Machine-learning estimates, not calculations

| compound | symmetry | case | method | result |
|---|---|---|---|---|
| monoclinic HfO2 | P21/c | Lu on Hf's site next to Mg on Hf's site | surrogate HSE06 | E_B (neutral) 0.86 eV |
| α-quartz SiO2 | - | F_O-Sc_Si pair | ML-predicted HSE06 | charge-conserving binding energy for F_O(+1) + Sc_Si(0) → F_O–Sc_Si(+1) 1.55 eV |